{"formula": "film of orthorhombic MgGeN2(010) on α-Ti3AlC2(0001)", "xc": "ML-r2SCAN+rVV10", "remark": "this method failed a lab check", "work of separation (WoS) [J/m2]": 4.0}